Estimated by a model fitted to DFT

formula & method & remark & work of separation [J/m²] \\
\hline
Pnma NdGaO3(100) on Pnma GdScO3(100) & surrogate r2SCAN+rVV10 & - & 3.21 \\
VNi3(112) with a SrHg(110) overlayer & surrogate r2SCAN+rVV10 & - & 2.54 \\
Cu3Al(100) with a PdCoO2(01-12) overlayer & surrogate r2SCAN+rVV10 & - & 2.32 \\
Cu(001)/Nb-ended 211 MAX-type Nb2AlC(0001) & surrogate r2SCAN+rVV10 & this method has passed no lab check, and failed one on pairs that react & 4.53 \\
RbNdO2(0001) with a PdTe(10-10) overlayer & surrogate r2SCAN+rVV10 & this method failed a lab check: work of separation & 0.45 \\
Pm-3m Ni3Si(110) on Fd-3m ZnGa2O4(110) & surrogate r2SCAN+rVV10 & this method failed a lab check: work of separation & 1.97 \\
Co2MnSi(110) with a Mo5Si3(110) overlayer & surrogate r2SCAN+rVV10 & - & 4 \\
Ga2Se3(010) with a ScRh3(100) overlayer & surrogate r2SCAN+rVV10 & this method failed a lab check: work of separation & 2.45 \\
MgAl2C2(0001) with a PtTe2(0001) overlayer & surrogate r2SCAN+rVV10 & this method failed a lab check: work of separation & 0.69 \\
AuZn(100) with a Ti4O5(101) overlayer & surrogate r2SCAN+rVV10 & - & 3.07 \\
P21/c Co2Al9(001) on Pm-3m YMg(100) & surrogate r2SCAN+rVV10 & - & 2.76 \\
Si(110) with a SrPd2(111) overlayer & surrogate r2SCAN+rVV10 & this method failed a lab check: work of separation & 2.29 \\
TaB(010) with a NiSi(001) overlayer & surrogate r2SCAN+rVV10 & - & 4.51 \\
Gd2BiO2(001) with a MoP2(111) overlayer & surrogate r2SCAN+rVV10 & - & 2.6 \\
Fd-3m MgAl2O4(100) on Fm-3m NaBr(110) & surrogate r2SCAN+rVV10 & - & 0.83 \\
LiZnN(110) with a BaBiO3(10-1) overlayer & surrogate r2SCAN+rVV10 & - & 1.99 \\
SiS2(010) with a Re(10-10) overlayer & surrogate r2SCAN+rVV10 & this method failed a lab check: work of separation & 2.01 \\
Pd(100) with a Ti2O(01-11) overlayer & surrogate r2SCAN+rVV10 & - & 4.5 \\
I4/mmm WSi2(001) on P42/mnm MnO2(100) & surrogate r2SCAN+rVV10 & this method failed a lab check: work of separation & 2.69 \\
HfSi(210) with a Mo3Te4(10-11) overlayer & surrogate r2SCAN+rVV10 & - & 1.39 \\
Al3Sc(111) on HfSi2(111) (C49 structure) & surrogate r2SCAN+rVV10 & this method has passed no lab check, and failed one on pairs that react & 2.34 \\
CoGa(111) with a NiGe(001) overlayer & surrogate r2SCAN+rVV10 & - & 3.38 \\
Zr2InN(10-10) with a Nb(110) overlayer & surrogate r2SCAN+rVV10 & - & 2.01 \\
Pt2B(10-10) with a Ti3Al(20-21) overlayer & surrogate r2SCAN+rVV10 & - & 4.81 \\
NbIr(110) with a Ni(111) overlayer & surrogate r2SCAN+rVV10 & - & 4.95 \\
Mo2C(010) with a Ta2Si(101) overlayer & surrogate r2SCAN+rVV10 & - & 4.87 \\
Na2O(111) with a Sb(0001) overlayer & surrogate r2SCAN+rVV10 & this method failed a lab check: work of separation & 0.34 \\
Pm-3m Pd3Sn(110) on Fm-3m Xe(100) & surrogate r2SCAN+rVV10 & this method failed a lab check: work of separation & 0.37 \\
ZnP2(001) with a Be(10-10) overlayer & surrogate r2SCAN+rVV10 & this method failed a lab check: work of separation & 1.31 \\
Gd2BiO2(001) with a Pd2B(110) overlayer & surrogate r2SCAN+rVV10 & - & 2.67 \\
InGaAs2(001) [zincblende (100)] with a SrHg(100) overlayer & surrogate r2SCAN+rVV10 & this method failed a lab check: work of separation & 1.81 \\
BaSnO3(110) with a MgRh2O4(100) overlayer & surrogate r2SCAN+rVV10 & - & 2.62 \\